Surrogate-model predictions

1. CuTe(001) on W5Si3(110): ML-r2SCAN+rVV10 W_sep 1.52 J/m2
2. Ni3S2(10-11) on GaP(100): ML-r2SCAN+rVV10 (remark: this method failed a lab check: work of separation) W_sep 1.33 J/m2
3. Ir2Si(100) on Pd20Te7(01-12): ML-r2SCAN+rVV10 W_sep 3.29 J/m2
4. Mg(0001) on RuGa2(001): ML-r2SCAN+rVV10 (remark: this method failed a lab check: work of separation) W_sep 2.15 J/m2
5. Ni(100) on Ac(111): ML-r2SCAN+rVV10 W_sep 3.31 J/m2
6. Cr3C2(001) on AlInP2(001) [zincblende (100)]: ML-r2SCAN+rVV10 (remark: this method failed a lab check: work of separation) W_sep 2.88 J/m2
7. Pm-3m YB6(111) on Fm-3m BaF2(111): ML-r2SCAN+rVV10 (remark: this method failed a lab check: work of separation) W_sep 0.72 J/m2
8. RbHoO2(0001) on Bi2O2Se(101): ML-r2SCAN+rVV10 W_sep 0.41 J/m2
9. Pm-3m Ti3InN(111) on Cmcm YGe3(001): ML-r2SCAN+rVV10 W_sep 2.74 J/m2
10. interface between Ru(0001) and baddeleyite-type ZrO2(001): ML-r2SCAN+rVV10 (remark: this method failed a lab check: a work of adhesion's change between two substrates) W_sep 1.69 J/m2
11. ScB12(110) on MgTe2O5(001): ML-r2SCAN+rVV10 (remark: this method failed a lab check: work of separation) W_sep 1.49 J/m2
12. In(101) on SiTe2(10-10): ML-r2SCAN+rVV10 W_sep 0.7 J/m2
13. TaRu(101) on TiB(101): ML-r2SCAN+rVV10 W_sep 4.77 J/m2
14. Dy(0001) on Re(0001): ML-r2SCAN+rVV10 W_sep 3.95 J/m2
15. cubic NbN(100) on Ho(0001): ML-r2SCAN+rVV10 W_sep 2.88 J/m2
16. Hf2Si(101) on Ta(100): ML-r2SCAN+rVV10 W_sep 4.22 J/m2
17. Fd-3m C(111) on P-3m1 CaMg2N2(0001): ML-r2SCAN+rVV10 W_sep 1.84 J/m2
18. β-Co(100) on IrSb3(110): ML-r2SCAN+rVV10 (remark: this method failed a lab check: work of separation) W_sep 2.78 J/m2
19. I-42d CuBSe2(101) on P21/m ZrSe3(001): ML-r2SCAN+rVV10 W_sep 0.4 J/m2
20. I4/mmm MoSi2(101) on P-3m1 Ag2F(01-11): ML-r2SCAN+rVV10 W_sep 2.07 J/m2
21. LaRh2(100) on Sr3As4(110): ML-r2SCAN+rVV10 (remark: this method failed a lab check: work of separation) W_sep 1.92 J/m2
22. Bi2Sn2O7(110) on Ca2Nb2O7(110): ML-r2SCAN+rVV10 W_sep 2.54 J/m2
23. LaMg(110) on TiRu(100): ML-r2SCAN+rVV10 W_sep 3.65 J/m2
24. MnPt(110) on CaAgP(10-10): ML-r2SCAN+rVV10 (remark: this method failed a lab check: work of separation) W_sep 2.47 J/m2